Estimates, from a fitted model

# ML-estimated stiffness coefficient C12 [GPa]; ML-estimated formation enthalpy [eV/atom]; ML-estimated Debye temperature [K]; ML-estimated average volume per atom [Å³]; ML-estimated thermal conductivity [W m⁻¹ K⁻¹]
CeRhIn4.95Cd0.05: 42.4 -0.52 233 23.3 34
RbErF$_{4}$: 26.1 -3.97 274 16.92 2.2